About these data: all values are estimated by a machine-learned model of the named method and are neither calculated nor measured. Some random noise has been added.

Our ML-HSE06 estimate of the Eb (neutral pair from neutral constituents, positive = bound) for substitutional nitrogen on the arsenic site complexed with substitutional silicon on the aluminum site in zinc blende aluminum arsenide is about 0.2 eV.
System: a substitutional Nb impurity at the Ga site paired with interstitial Cu in zinc-blende gallium antimonide; functional: ML-HSE06; binding energy (positive if they attract) (between neutral defects): 1.0 eV.
Applied to Be on Hf's site next to interstitial Al in HfO2 (Pca21), ML-HSE06 gives the binding energy Eb (energy released on pairing) for neutral pair from neutral constituents as 7.6 eV.
This section concerns Cl incorporated on the O sublattice neighboring the Cr interstitial in α-quartz germanium dioxide (P3121, No. 152), whose binding energy of the complex (neutral defects, energy released on pairing) in ML-HSE06 is about 0.0 eV.
Result for a defect pair of interstitial Zr and substitutional Mo on the Cd site in cadmium telluride, ML-HSE06 level, Eb (neutral defects, energy cost of separating the pair): about 2.0 eV.
